{"formula": "single-layer PdSe₂/TaC (100)", "xc": "ML-r2SCAN+rVV10 with HSE06 band edges", "remark": "this method failed a lab check", "electron Schottky barrier [eV]": 0.77}
{"formula": "monolayer GeSe on Os(10-10)", "xc": "ML-r2SCAN+rVV10 with HSE06 band edges", "remark": "this method failed a lab check", "electron Schottky barrier [eV]": 0.76}
{"formula": "monolayer PtS2 on VTe2", "xc": "ML-r2SCAN+rVV10 with HSE06 band edges", "remark": "this method failed a lab check", "electron Schottky barrier [eV]": 0.74}
{"formula": "single-layer α-In₂Se₃ (octahedral In down)/Ni (111)", "xc": "ML-r2SCAN+rVV10 with HSE06 band edges", "remark": "this method failed a lab check", "electron Schottky barrier [eV]": -0.32}
{"formula": "single-layer GaSe/Pt₃Sn (111)", "xc": "ML-r2SCAN+rVV10 with HSE06 band edges", "remark": "this method failed a lab check", "electron Schottky barrier [eV]": 1.11}
{"formula": "single-layer PdSe₂/NiSi₂ (110)", "xc": "ML-r2SCAN+rVV10 with HSE06 band edges", "remark": "this method failed a lab check", "electron Schottky barrier [eV]": 0.96}
{"formula": "monolayer α-In2Se3 (tetrahedral In down) on Pb(111)", "xc": "ML-r2SCAN+rVV10 with HSE06 band edges", "remark": "this method failed a lab check", "electron Schottky barrier [eV]": 0.12}
{"formula": "single-layer Bi₂Se₃/Ga (010)", "xc": "ML-r2SCAN+rVV10 with HSE06 band edges", "remark": "this method failed a lab check", "electron Schottky barrier [eV]": -0.79}